Estimates from a network trained on simulations for real and hypothetical materials (not calculations):

ML-r²SCAN gives MnNb2O6 in P1 a conduction-band effective mass of 3.5 mₑ.
ML-r²SCAN gives the (0001) surface plane of Ti6FeZn2 in P-62m an electron work function of 3.42 eV.
ML-HSE06 with spin-orbit coupling where it matters, over all directions gives KBaVSiN4 in R3m a conduction-band effective mass of 1.11 mₑ.
ML-r²SCAN predicts that Sc3Zn3Sn2MoW4Au in P4mm has an ω_p of 3.03 eV.
ML-HSE predicts that Th35Ag2Te29As7 in P-1 has an estimated band gap E_g of 0.00 eV.
an ML model of a dielectric-dependent hybrid + spin-orbit coupling predicts that the Pb0.5Sr0.5SnO3/Pb0.5Sr0.5TiO3 interface (substrate: KNbO3(001)) (remark: this method failed a lab check) has a conduction band offset of the second layer with respect to the first layer of -0.35 eV.
ML-DD-RSH-CAM predicts that a Mg-on-Pr substitution (Mg_Pr) in Pr2(HPO3)3·H2O in P2_1/c (remark: further charges may be stable; 4f levels left out) has a (-1/0) thermodynamic transition level above the valence band edge of 2.52 eV.
ML-r²SCAN gives Mn and Cd on each other's sites in Cd2MnS3 in Cm (charge: 0) a total energy change on exchanging the positions of two nearby atoms of 0.28 eV.
ML-HSE predicts that NaNd4FeTeRu3O15 in P3 (remark: 4f levels left out) has an estimated band gap E_g of 1.67 eV.
ML-r²SCAN predicts that the (001) surface plane of SrGaP in P4/nmm has a surface energy σ of 0.42 J/m^2.
ML-HSE predicts that KVHBP2O9 in P-1 has an estimated band gap E_g of 3.29 eV.
ML-r²SCAN predicts that Pt2Ga3 on a GaAs (110) substrate has an interface energy per unit area of 0.88 J/m^2.